| Compound | Space group | System | Functional | Energy of formation [eV] |
|---|---|---|---|---|
| tetragonal Ti2Zr5GeO5 | I4mm, No. 107 | neutral O vacancy (V(O)), μ_O at the O-rich limit | ML-r²SCAN | 5.6 |
| orthorhombic IrMo | Pmma, No. 51 | neutral Mo vacancy (V(Mo)), μ_Mo at the Mo-rich limit | ML-r²SCAN | 3.2 |
| hexagonal Cr10N9 | P-6m2, No. 187 | neutral N vacancy (V(N)), μ_N at the N-rich limit | ML-r²SCAN | 1.2 |
| hexagonal WZr15N16 | P-6m2, No. 187 | neutral Zr vacancy (V(Zr)), μ_Zr at the Zr-rich limit | ML-r²SCAN | 2.0 |